Formula	Space group	Method	Remark	Result
monolayer GaS on Ca2N	-	ML-r²SCAN+rVV10 with HSE06 band edges	this method failed a lab check	electron barrier 0.34 eV
F-43m LiZnP(110) on P63/mmc CuScO2(11-20)	-	ML-r²SCAN+rVV10 with HSE06 band edges	-	valence offset (film less substrate) 1.42 eV
Cd₂HfO₄	P2/c, no. 13	ML-HSE06 hybrid DFT	-	estimated band gap 3.29 eV
Ti₂VCo	Fm3̄m, no. 225	ML-GGA-PBEsol	-	estimated band gap 0.00 eV